# Approximate values from a learned model for materials that may not exist

[ML-r2SCAN] amorphous Al70Sc30 oxide (remark: a learned potential made the glass): static dielectric constant = 11.7
[ML-r2SCAN] amorphous Si63P37 oxynitride with 18% N (remark: a learned potential made the glass): static dielectric constant = 4.66
[ML-r2SCAN] non-crystalline Hf0.4Al0.39Si0.17Zr0.04Ox (remark: a learned potential made the glass): static dielectric constant = 12.0
[ML-r2SCAN] amorphous Sn0.45Zr0.28In0.27O1.865 (remark: a learned potential made the glass): static dielectric constant = 16.9